Surrogate-model predictions

ScPt (110) on a Nb3Au (110) substrate | ML-estimated r2SCAN+rVV10 | separation work 3.4 J m-2
Co2MnSi (110) on a BaSrTi2O6 (100) [perovskite (110)] substrate | ML-estimated r2SCAN+rVV10 (remark: this method failed a lab check: work of separation) | separation work 1.3 J m-2
Rh (111) on a Ti2AlC (0001) substrate | ML-estimated r2SCAN+rVV10 | separation work 6.1 J m-2
Mo2N (001) on a BeF2 (01-11) substrate | ML-estimated r2SCAN+rVV10 (remark: this method failed a lab check: work of separation) | separation work 0.9 J m-2
Ga(010) on YPO4(100) (zircon structure) | ML-estimated r2SCAN+rVV10 (remark: this method failed a lab check: a work of adhesion's change between two substrates) | ideal work of separation (W_sep) 0.4 J m-2
MoN (11-20) on a hexagonal MoS2 (0001) substrate | ML-estimated r2SCAN+rVV10 (remark: this method failed a lab check: work of separation) | separation work 1.4 J m-2
P-3m1 PdTe2(0001) on R-3c Al2O3(0001) | ML-estimated r2SCAN+rVV10 (remark: this method failed a lab check: work of separation) | separation work 0.5 J m-2
TaC (100) on a ScPd3 (110) substrate | ML-estimated r2SCAN+rVV10 | separation work 2.6 J m-2
LaNi2 (100) on a Ti2AlN (0001) substrate | ML-estimated r2SCAN+rVV10 | separation work 3.7 J m-2
Ag (111) on top of rutile-structured ZnF2 (110) | ML-estimated r2SCAN+rVV10 (remark: this method failed a lab check: a work of adhesion's change between two substrates) | ideal work of separation (W_sep) 0.6 J m-2
HfW2 (100) on a VH2 (111) substrate | ML-estimated r2SCAN+rVV10 | separation work 3.6 J m-2
Nb2Se (001) on an AgYTe2 (101) substrate | ML-estimated r2SCAN+rVV10 (remark: this method failed a lab check: work of separation) | separation work 0.7 J m-2
TiAl (110) on a MgO (100) substrate | ML-estimated r2SCAN+rVV10 (remark: this method failed a lab check: work of separation) | separation work 0.7 J m-2
ZrSiS (001) on a Pt2B (0001) substrate | ML-estimated r2SCAN+rVV10 | separation work 1.7 J m-2
ThNi2 (10-10) on an InSb (110) substrate | ML-estimated r2SCAN+rVV10 (remark: this method failed a lab check: work of separation) | separation work 2.7 J m-2
Fm-3m CoSi2(111) on Pnna SnWO4(010) | ML-estimated r2SCAN+rVV10 (remark: this method failed a lab check: work of separation) | separation work 0.5 J m-2
P213 CoSi(110) on Fm-3m KCl(100) | ML-estimated r2SCAN+rVV10 (remark: this method failed a lab check: work of separation) | separation work 0.3 J m-2
HfIr3 (111) on a FeSn (0001) substrate | ML-estimated r2SCAN+rVV10 | separation work 4.9 J m-2
ZrSiS (001) on a ZrGeO4 (001) substrate | ML-estimated r2SCAN+rVV10 (remark: this method failed a lab check: work of separation) | separation work 1.3 J m-2
PdAs2 (100) on a RuP2 (101) substrate | ML-estimated r2SCAN+rVV10 (remark: this method failed a lab check: work of separation) | separation work 2.6 J m-2
Y2O3 (110) on a ferroelectric orthorhombic ZrO2 (110) substrate | ML-estimated r2SCAN+rVV10 | separation work 3.2 J m-2
PdCoO2 (01-12) on a CuGaO2 (01-12) substrate | ML-estimated r2SCAN+rVV10 (remark: this method failed a lab check: work of separation) | separation work 1 J m-2
P42/mnm MgH2(110) on P3121 BaZnO2(01-12) | ML-estimated r2SCAN+rVV10 | separation work 1.5 J m-2
Sb (0001) on top of zabuyelite-structured Li2CO3 (001) | ML-estimated r2SCAN+rVV10 (remark: this method failed a lab check: a work of adhesion's change between two substrates) | ideal work of separation (W_sep) 0.2 J m-2
RbLuO2 (10-14) on a WSe2 (0001) substrate | ML-estimated r2SCAN+rVV10 | separation work 0.4 J m-2
InGaSb2 (100) [zincblende (110)] on a SnSe (010) [Cmcm] substrate | ML-estimated r2SCAN+rVV10 | separation work 0.4 J m-2
P6/mmm MgB2(0001) on Pnnm OsP2(010) | ML-estimated r2SCAN+rVV10 (remark: this method failed a lab check: work of separation) | separation work 3.5 J m-2
MoN (10-10) on a CoB (210) substrate | ML-estimated r2SCAN+rVV10 | separation work 3.4 J m-2
Fddd TiSi2(111) on P63/mmc MnAs(10-10) | ML-estimated r2SCAN+rVV10 | separation work 1.9 J m-2
Nb5Ge3 (110) on a B (01-12) substrate | ML-estimated r2SCAN+rVV10 (remark: this method failed a lab check: work of separation) | separation work 4.2 J m-2
YGa2 (11-20) on a NbSb2 (001) substrate | ML-estimated r2SCAN+rVV10 | separation work 2.3 J m-2
Ga(010) on MoB(112) (α-MoB structure) | ML-estimated r2SCAN+rVV10 (remark: this method has passed no lab check, and failed one on pairs that react) | ideal work of separation (W_sep) 2.6 J m-2